Surrogate-model predictions

cubic ZnTe(100)/cubic CdS(110) interface; ML-r²SCAN+rVV10; work of separation: 0.58 J/m²
Tl(0001)/C(110) (diamond structure) stack; ML-r²SCAN+rVV10 (remark: this method failed its lab check); work of separation: 1.58 J/m²
cubic Pd(110)/tetragonal W₅Si₃(110) interface; ML-r²SCAN+rVV10; work of separation: 4.79 J/m²
cubic Ar(100)/monoclinic Al₂O₃(100) interface; ML-r²SCAN+rVV10; work of separation: 0.17 J/m²
cubic HoHg(100)/tetragonal Ni₂B(101) interface; ML-r²SCAN+rVV10; work of separation: 3.74 J/m²
orthorhombic HfGe₂(010)/cubic LaS(100) interface; ML-r²SCAN+rVV10; work of separation: 1.96 J/m²
orthorhombic YGe₃(021)/cubic CdF₂(110) interface; ML-r²SCAN+rVV10 (remark: this method failed a lab check: work of separation); work of separation: 0.91 J/m²
tetragonal Co₂B(211)/cubic Co₂MnGa(110) interface; ML-r²SCAN+rVV10; work of separation: 4.33 J/m²
trigonal Ti₂O(011̄1)/cubic YbIn(111) interface; ML-r²SCAN+rVV10; work of separation: 2.1 J/m²
cubic LiGa(111)/cubic RuTe₂(111) interface; ML-r²SCAN+rVV10 (remark: this method failed a lab check: work of separation); work of separation: 1.63 J/m²
tetragonal Pd₄S(001)/cubic Cu₃Au(100) interface; ML-r²SCAN+rVV10; work of separation: 3.89 J/m²
hexagonal Mg(0001)/cubic Nb₃Ge(100) interface; ML-r²SCAN+rVV10; work of separation: 2.11 J/m²
cubic ZnTe(110)/orthorhombic CsO(010) interface; ML-r²SCAN+rVV10; work of separation: 0.3 J/m²
cubic TmMg(100)/tetragonal Cu₂CdGeTe₄(001) interface; ML-r²SCAN+rVV10 (remark: this method failed a lab check: work of separation); work of separation: 2.52 J/m²
cubic YMg(100)/cubic ZrB₁₂(100) interface; ML-r²SCAN+rVV10; work of separation: 3.89 J/m²
hexagonal Ru(0001)/cubic LaZn(111) interface; ML-r²SCAN+rVV10; work of separation: 3.28 J/m²
cubic La(111)/hexagonal VP(101̄0) interface; ML-r²SCAN+rVV10; work of separation: 2.76 J/m²
tetragonal ZrAl₃(101)/cubic TlBr(110) interface; ML-r²SCAN+rVV10 (remark: this method failed a lab check: work of separation); work of separation: 0.88 J/m²
Fm-3m PrH2(110) on P4/nmm Ba2OTe(001); ML-r²SCAN+rVV10 (remark: this method failed a lab check: work of separation); work of separation: 0.4 J/m²
Pm-3m YbHg(100) on Fm-3m La(111); ML-r²SCAN+rVV10; work of separation: 2.17 J/m²
orthorhombic HfSi₂(021)/orthorhombic BiCuS₂(001) interface; ML-r²SCAN+rVV10 (remark: this method failed a lab check: work of separation); work of separation: 1.13 J/m²
cubic NbRh₃(100)/cubic PrMg(100) interface; ML-r²SCAN+rVV10; work of separation: 3.93 J/m²
Pt(111)/VC(110) (rock salt structure) stack; ML-r²SCAN+rVV10 (remark: this method has passed no lab check, and failed one on pairs that react); work of separation: 4.73 J/m²
rhombohedral LiPb(101̄1)/cubic HoTl(111) interface; ML-r²SCAN+rVV10; work of separation: 1.5 J/m²